ML estimates for materials that may not exist

| formula | symmetry | functional | remark | result |
|---|---|---|---|---|
| Y3Rh2Ge3 | Cmcm, orthorhombic | ML-r2SCAN meta-GGA | - | predicted band gap E_g 0.00 eV |
| amorphous Al80Ta20 oxide | - | ML-r2SCAN+rVV10 | a learned potential made the glass | ΔE_form -3.17 eV atom⁻¹ |
| (110)-oriented CuCoGaO4 surface | Imma, orthorhombic | ML-r2SCAN+U | - | surface energy σ 1.38 J/m2 |
| I-42m Cu2ZnGeS4(110) on P63/mmc InSe(0001) | - | ML-r2SCAN+rVV10 | this method failed a lab check | work of separation 0.25 J/m2 |